Output of a DFT surrogate:

ML-r²SCAN run on Mg₄ZnO₅ (space group Cmmm) finished: ε_∞ = 3.28
ML-r2SCAN+rVV10 run on amorphous Si₀.₆₈₅C₀.₁₀₉N₀.₂₀₇:H (8 at.% H, 2.392 g/cc) (remark: a learned potential made the glass) finished: formation energy E_f = -0.15 eV atom⁻¹
ML-r²SCAN run on Li₂ZnI₄(001) slab (space group I4̄) finished: specific surface energy = 0.16 J m-2
ML-r2SCAN+rVV10 run on RuAl(110) on B-ended AlB2(0001) (aluminium diboride structure) (remark: this method failed a lab check) finished: work of separation W_sep = 4.16 J m-2
ML-r2SCAN with HSE06 band edges run on Ca3MgTi4O12 (space group P-1), Ti on Ca's site (remark: further charges may be stable) finished: (+/0) defect level above the top of the valence band = 4.10 eV
ML-r²SCAN run on WMo₃Re₄(121̄) slab (space group Pm) finished: specific surface energy = 3.18 J m-2
ML-r2SCAN+rVV10 run on amorphous Si81Mg19 oxide (remark: a learned potential made the glass) finished: density = 2.37 g/cm3
ML-r²SCAN run on VPt/GaSb(100) finished: specific interfacial energy = 0.72 J m-2